V (P4132), dilute In solute
functional: ML-r²SCAN
heat of solution ΔH_sol from the pure element: 0.17 eV

ZnAlAsSe (R3m), neutral Se vacancy, Se-rich
functional: ML-r2SCANh
energy of formation: 4.14 eV

intermetallic MgHfCo2 (Fm-3m)
functional: ML-r²SCAN
formation energy from the elements: -0.13 eV/atom

SnSe monolayer contacted by Pt(110)
functional: ML-r2SCAN+rVV10 with HSE06 band edges
remark: this method failed a lab check
n-type barrier height: 0.68 eV

LiBa4IrW2O12 (P4/mmm)
functional: ML-r2SCAN+U
static relative permittivity: 27.4

PbHf0.75Ti0.25O3/KTaO3 on CaTiO3(001)
functional: an ML model of a dielectric-dependent hybrid with spin–orbit coupling
remark: this method failed a lab check
barrier height for holes going from PbHf0.75Ti0.25O3 to KTaO3: 1.39 eV

ytterbium tantalum nickel boride Yb2Ta3Ni21B7 (R3m)
functional: ML-r²SCAN
plasma frequency: 1.79 eV

amorphous Y63Cr17Al15La5 oxide
functional: ML-r²SCAN
remark: a learned potential made the glass
zero-frequency dielectric constant: 17.5

CdSiAsSb (Cc), As vacancy
functional: ML-HSE06
remark: further charges may be stable
ε(0/−) − E_v: 0.32 eV

AlVGa2Si2Ni4 (P6_3/mmc), Vac_Ni⁰, μ_Ni at the Ni-rich limit
functional: ML-r²SCAN
energy of formation: 1.28 eV

Pt(111) on YF3(001) (β-YF3 structure)
functional: ML-r2SCAN+rVV10 with HSE06 band edges
n-type barrier height: 5.49 eV

intermetallic BaTi3Bi4 (Fmmm)
functional: ML-r2SCAN+rVV10
estimated band gap E_g: 0.00 eV

BaPdS2(010) (Cmcm)/WSe2(0001) (P6_3/mmc) stack, fit 2
functional: ML-r2SCAN+rVV10 with HSE06 band edges
barrier height for holes going from BaPdS2 to WSe2: 0.40 eV

Y3Pd3Au2 (Cmmm)
functional: ML-r²SCAN
shear modulus: 32.6 GPa

MgCu2(110) (Fd-3m)/BiOI(001) (P4/nmm) Schottky contact
functional: ML-r2SCAN+rVV10 with HSE06 band edges
remark: this method failed a lab check
n-type barrier height: -0.60 eV

CaBi2HfO6 (R3), Cl on O's site, in the growth that favours it most
functional: ML-r2SCAN with HSE06 band edges
remark: further charges may be stable
defect formation energy at mid-gap: 1.71 eV

TaVO5 (P21/c), Cl on O's site, in the growth that favours it most
functional: ML-r2SCAN with HSE06 band edges
remark: further charges may be stable
defect formation energy at mid-gap: -0.10 eV

amorphous Zn64In31S5 oxide
functional: ML-r2SCAN+rVV10
remark: a learned potential made the glass
formation energy per atom: -1.68 eV/atom

tin oxide Sn3O5 (Pbca)
functional: ML-HSE06
estimated band gap E_g: 1.98 eV

interface between crystalline RuV and amorphous Al2O3
functional: ML-r²SCAN
remark: a learned potential made the glass
work of separation with slabs frozen at the interface geometry: 2.77 J/m2

mercury tin selenide HgSn9Se18 (C2/m)
functional: an ML model of an optimally tuned hybrid with spin-orbit coupling
estimated band gap E_g: 0.78 eV

Si/Si0.75Ge0.25 heterostructure, strained to Ge (110)
functional: ML-HSE06 with spin–orbit coupling
remark: this method failed a lab check
barrier height for holes going from Si to Si0.75Ge0.25: -0.12 eV

LiH3F4 (R-3c)
functional: ML-r²SCAN
effective mass of a hole (m*_h): 8.1 m₀

Si3Ge(110) (P-4m2) [diamond structure (100)] on a BaTiO3(110) (P4mm) substrate
functional: ML-r2SCAN+rVV10
remark: this method failed a lab check
ideal work of separation: 1.68 J/m2

rubidium rhenium oxide Rb5ReO6 (C2/m), temperature: 300 K
functional: ML-r²SCAN
lattice thermal conductivity without isotope scattering: 1.09 W/m·K

Ba5Ca10Cu2Si3 (R3m)
functional: ML-r²SCAN
plasma frequency: 1.16 eV

magnesium manganese iron oxide MgMnFe4O8 (R3m), Fe_Mg–Mg_Fe double antisite, charge: 0
functional: ML-r2SCAN+U
E_f (close antisite pair): 0.14 eV

CuAu(101)/ZnAl2O4(001) stack
functional: ML-r2SCAN+rVV10 with HSE06 band edges
n-type barrier height: 2.82 eV

Sc5Si3/6H-SiC(000-1) Schottky contact
functional: ML-r²SCAN
interfacial energy γ: 1.56 J/m2

C2H7CuNO6P2 (P2_1/c)
functional: ML-r²SCAN
electronic contribution to the dielectric constant: 2.81

Ir(111) on TaB(101) (CrB structure)
functional: ML-r2SCAN+rVV10
remark: this method failed a lab check
ideal work of separation: 5.01 J/m2

amorphous Ti92B8 oxynitride with 21% N
functional: ML-r2SCAN with HSE06's shift
remark: a learned potential made the glass; this method failed a lab check
estimated Tauc band gap: 3.31 eV